Surrogate-model predictions

| compound | space group | case | functional | remark | result |
|---|---|---|---|---|---|
| rock salt ZrN | Fm-3m | zinc–vacancy pair moving on the nitrogen sublattice | estimated r2SCAN meta-GGA | - | migration barrier 3.56 eV |
| 4H-SiC | P63mc | interstitial scandium diffusion, q=+3 | ML-r2SCAN meta-GGA | - | migration barrier 2.35 eV |
| ordered zinc blende Si0.5Ge0.5 | F-43m | interstitial vanadium diffusion, q=+2 | surrogate r2SCAN meta-GGA | - | migration barrier 1.5 eV |
| HfSiO4 | I41/amd | Mg on Hf's site next to Mg on Hf's site | ML-estimated HSE06 hybrid DFT | shallow levels aren't counted | transition level (−3/−4) above Ev 2.16 eV |